These calculated values have been blurred a little, so none is exact

approximate HSE06 predicts that a nearest-neighbor pair of a vacant O site and Al substituting for Ti in antiferrodistortive SrTiO3 (remark: sensitive to the host's soft mode; the perfect host can distort, which the reference lacks) has a binding energy evaluated at mid-gap of 0.1 eV.
approximate HSE06 gives the nearest-neighbour pair of interstitial H and the Mg_Al substitutional defect in rhombohedral LaAlO3 (R-3c) a binding energy (positive if they attract) (Mg_Al(-1) + H_i(-1) → Mg_Al–H_i(-2)) of 0.26 eV.
approximate HSE06 predicts that B substituting for Ga paired with a C atom occupying a N site in wurtzite GaN (P63mc) (remark: B_Ga–C_N(+3) has rearranged away from the named sites; the host may rearrange around C_N(+3)) has a binding energy (positive if they attract) (B_Ga(0) + C_N(+3) → B_Ga–C_N(+3)) of 2.05 eV.
approximate HSE06 gives In substituting for Si next to a C interstitial in silicon a pair binding energy for a Fermi level at the conduction band's bottom of 0.74 eV.
approximate HSE06 predicts that a single Hf atom replacing La paired with Si on the La sublattice at nearest-neighbour distance in hexagonal La2O3 (remark: the host may rearrange around Hf_La–Si_La(0)) has an energy lowering upon pairing, Hf_La(+1) + Si_La(-1) → Hf_La–Si_La(0) of 0.46 eV.
approximate HSE06 gives the As_Si substitutional defect and the Sn-on-Si substitution side by side in α-quartz SiO2 a binding energy for E_F pinned at the valence band's top of 0.22 eV.
approximate HSE06 predicts that the Cl-on-O substitution and one Ga atom in place of a host Al atom on neighbouring sites in α-Al2O3 has a binding energy, neutral complex from neutral partners of 1.58 eV.
approximate HSE06 gives substitutional C on the B site and an empty B lattice site side by side in cubic BN a binding energy at E_F = the valence band's top of 0.09 eV.